A fitted model's guesses for known or invented materials

ML-r2SCAN predicts that monoclinic Rb16BeGa7SnGe7 (P2_1/m) has a formation enthalpy of -0.25 eV per atom.

ML-r2SCAN+rVV10 predicts that amorphous Se-Sb-Ti (35 at.% Sb and 27 at.% Ti, balance Se) (remark: a learned potential made the glass) has a gravimetric density of 5.28 g/cm³.

ML-RPBE predicts that the (010) surface of Zn4MoN4 (Pmn21) has a S adsorption energy (RPBE) of -0.56 eV.

ML-r2SCAN predicts that cubic Co5GaS8 (F-43m) has a formation enthalpy of -0.55 eV per atom.

ML-r2SCAN+rVV10 gives tetragonal ScRh2In (P4/mmm) a formation enthalpy of -0.89 eV per atom.

ML-r2SCAN+rVV10 gives BL RhAsSe4 (remark: this method failed a lab check) a separation energy per unit area of 0.340 J m-2.

ML-r2SCAN on a learned potential's paths gives O migration by the vacancy mechanism in ZrO2 (P21/c) (charge: -2, path: the easiest) a migration barrier E_m of 0.80 eV.

ML-r2SCAN+rVV10 predicts that tetragonal CaCrCoP2 (I-4m2) has an estimated band gap of 0.00 eV.

ML-HSE06 + spin-orbit coupling predicts that Hg0.3125Zn0.6875Se/In0.75Ga0.25As0.875P0.125 on GaAs(001) (remark: this method failed a lab check) has a valence-band edge of Hg0.3125Zn0.6875Se above that of In0.75Ga0.25As0.875P0.125 of -0.63 eV.

ML-r2SCAN with HSE06 band edges gives a substitutional Zn impurity at the Li site (Zn_{Li}) in orthorhombic LiSi2N3 (Cmc2_1) (growth conditions giving the lowest defect formation energy) (remark: further charges may be stable) a defect formation enthalpy with the Fermi energy at midgap of 1.18 eV.

ML-r2SCAN+rVV10 with HSE06 band edges gives tetragonal iron palladium (100)/cubic lanthanum aluminate (110), lattice match 2 (remark: this method failed a lab check) an n-type barrier height of 0.91 eV.

ML-r2SCAN+rVV10 gives trigonal Ge2As2Te5(0001) deposited on cubic gallium nitride (100) (remark: this method failed a lab check) a work of separation per unit area of 1.46 J m-2.

ML-r2SCAN predicts that amorphous zinc indium silicon oxide (Zn0.45In0.39Si0.16O1.355) (remark: a learned potential made the glass) has a dielectric constant κ (static) of 12.7.

ML-HSE06 predicts that the (100) face of orthorhombic Ag2PBS4 (Pmn2_1) (from the bulk band edges) has a valence band maximum below the vacuum level of 6.09 eV.

ML-r2SCAN predicts that largely disordered CaMo on an a-SiO2 substrate (remark: a learned potential made the glass; this method failed a lab check) has an effective gate work function φ_m,eff of 2.98 eV.

an ML model of a learned potential predicts that amorphous Ir75Ta15Al10 oxide has a specific mass of 5.18 g/cm³.

ML-r2SCAN+rVV10 predicts that orthorhombic (H3O)I·5H2O (Pbcm) has a m_h* of 7.7 m0.

ML-r2SCAN gives Mo and Zr on each other's sites in Zr6MoZn (I4/mmm) (charge: 0) a total energy change on exchanging the positions of two nearby atoms of 0.16 eV.

ML-r2SCAN predicts that trigonal CrAgBe4 (P-3m1) has a plasma frequency ω_p of 3.31 eV.

ML-r2SCAN with HSE06's shift gives amorphous As-Ga-S (29 at.% Ga and 24 at.% S, balance As) (remark: a learned potential made the glass; this method failed a lab check) an estimated Tauc gap of 1.30 eV.

ML-r2SCAN gives a dilute solid solution of platinum in 3C-silver an enthalpy of solution from the pure element of -0.01 eV.

ML-r2SCAN+rVV10 predicts that trigonal SmAl3Br12 (P3_121) has a formation enthalpy of -1.48 eV per atom.

ML-HSE06 gives a substitutional N impurity at the O site (N_{O}) in triclinic K2Zn(H2P2O7)2·2H2O (P-1) (remark: further charges may be stable) a (0/-1) CTL above the VBM of 2.51 eV.

ML-r2SCAN+rVV10 gives amorphous Ge-Se-Si (25 at.% Se and 16 at.% Si, balance Ge) (remark: a learned potential made the glass) a gravimetric density of 4.60 g/cm³.

ML-r2SCAN+rVV10 gives amorphous tungsten lanthanum tellurium oxide (W0.8La0.16Te0.04O2.72) (remark: a learned potential made the glass) a per-atom formation energy of -2.43 eV per atom.

ML-r2SCAN gives monoclinic TiNb6Ta3 (P2_1/m) a shear modulus of elasticity of 39.1 GPa.

ML-r2SCAN+rVV10 predicts that palladium(001) on a silicon carbide (110) (zinc blende structure) substrate (remark: this method failed a lab check) has an interface separation energy of 3.78 J m-2.

ML-r2SCAN+rVV10 with HSE06 band edges predicts that the trigonal BaMg2P2(0001)/orthorhombic lanthanum gallate (110) heterojunction has a valence-band edge of BaMg2P2 above that of LaGaO3 of 3.04 eV.

ML-r2SCAN with HSE06's shift gives amorphous yttrium magnesium tellurium oxide (Y0.79Mg0.16Te0.05O1.445) (remark: a learned potential made the glass; this method failed a lab check) an estimated Tauc gap of 4.60 eV.

ML-r2SCAN with hybrid band edges predicts that an a-Y0.6Ba0.4O1.3/gallium nitride gate stack (remark: a learned potential made the glass; this method failed a lab check) has a CBO (Y0.6Ba0.4O1.3 minus GaN) of 1.32 eV.

ML-r2SCAN+rVV10 predicts that platinum(001) on a Ta-terminated tantalum diboride (0001) (aluminium diboride structure) substrate (remark: this method failed a lab check) has an interface separation energy of 6.31 J m-2.

ML-r2SCAN with hybrid band edges gives an a-B2O3/1L-MoS2 gate stack (remark: a learned potential made the glass; this method failed a lab check) a CBO (B2O3 minus MoS2) of 3.76 eV.